Surrogate-model predictions

alpha-quartz silica (P3221, No. 154), Be_Si-H_i; ML-hybrid DFT (HSE06); binding energy (positive if they attract) (Be_Si(-1) + H_i(+1) → Be_Si–H_i(0)): 2.51 eV